Task: estimate the ML-r²SCAN+rVV10 with HSE06 band edges result for tetragonal PbClF(001) covered by tetragonal WO3(001).
Answer: electron barrier from the substrate into the film -3.44 eV

Q: What does ML-r²SCAN+rVV10 with HSE06 band edges give for tetragonal AlInAs2(100) [zincblende (110)] covered by cubic ZnRh2O4(110)?
A: The electron barrier from the substrate into the film is 0.71 eV.

Task: estimate the ML-r²SCAN+rVV10 with HSE06 band edges result for P31c Si3N4(10-10) on P-3m1 Ge2Sb2Te5(0001).
Answer: electron barrier from the substrate into the film 4.11 eV

Q: What does ML-r²SCAN+rVV10 with HSE06 band edges give for orthorhombic MoO3(100) covered by cubic SiGe(110)?
A: The electron barrier from the substrate into the film is 0.46 eV.

Q: What does ML-r²SCAN+rVV10 with HSE06 band edges give for orthorhombic SiSe2(010) covered by monoclinic ZrO2(110)?
A: The electron barrier from the substrate into the film is 2.26 eV.

Task: estimate the ML-r²SCAN+rVV10 with HSE06 band edges result for cubic HgF2(100) covered by cubic C(100).
Answer: electron barrier from the substrate into the film 3.97 eV

Task: estimate the ML-r²SCAN+rVV10 with HSE06 band edges result for orthorhombic InS(010) covered by cubic GaP(100), lattice match 2.
Answer: electron barrier from the substrate into the film 0.39 eV

Q: What does ML-r²SCAN+rVV10 with HSE06 band edges give for tetragonal Sr4P2O(001) covered by cubic RbBr(100)?
A: The electron barrier from the substrate into the film is 0.23 eV.